crystal & symmetry & functional & remark & highest phonon wavenumber at q = 0 (without LO–TO splitting) [cm-1] \\
\hline
rhombohedral CaGe2As2 & R-3m & ML-r²SCAN+rVV10 & without LO-TO splitting & 255 \\